1. Y3Au3Sb4 (space group I-43d), interstitial H atom: ML-HSE06 (remark: further charges may be stable) (0/+1) CTL above the VBM 0.91 eV
2. ZnS(110) with a ZrSi overlayer: ML-r2SCAN interface energy -0.03 J/m^2
3. monolayer SnS on Cd(0001): ML-r2SCAN+rVV10 with HSE06 band edges (remark: this method failed a lab check) n-type barrier height 0.73 eV
4. Ca3SiO (space group Pnma), neutral Si vacancy, Si-rich: ML-r2SCAN ΔE_f 3.10 eV
5. SbRe/amorphous Al2O3: ML-r2SCAN (remark: a learned potential made the glass) unrelaxed work of separation 0.13 J/m^2
6. 1L-GaTe supported on ZrC(100): ML-r2SCAN+rVV10 with HSE06 band edges (remark: this method failed a lab check) n-type barrier height 0.49 eV
7. RaIn4Se7 (space group Pmn21): ML-r2SCAN modulus of rigidity (G) 9.6 GPa
8. amorphous SiO2/HfO2 with an oxide layer of Tb, at 10.9×10¹⁴ cations/cm²: ML-r2SCAN (remark: a learned potential made the glass; this method failed a lab check; the HfO2 is largely crystalline) ΔV_T -0.410 V
9. ZrOsFe (space group Pmma): ML-r2SCAN E_f -0.29 eV atom⁻¹
10. (001)-oriented NiRh4O6 surface (space group P4/mmm): ML-RPBE C adsorption energy (RPBE) 2.45 eV
11. YScSe3 (space group P21/m): ML-r2SCAN+rVV10 predicted bandgap 1.16 eV
12. GeSi2N4 (space group I-42d): ML-HSE06 ε_inf 4.45
13. silver(I) dicyanamide (AgC2N3) (space group P3121): ML-r2SCAN+rVV10 hole effective mass 3.4 m₀
14. YPd7Te2 (space group I4/mmm): ML-r2SCAN compression modulus 120 GPa
15. Si(110) with an Er5Si3 overlayer, with Sb segregated at the interface: ML-r2SCAN with HSE06 band edges (remark: this method failed a lab check; 4f levels left out) n-type barrier height 0.32 eV
16. AlGe2 (space group P6422), neutral Ge vacancy defect, under germanium-rich conditions: ML-r2SCAN ΔE_f 0.93 eV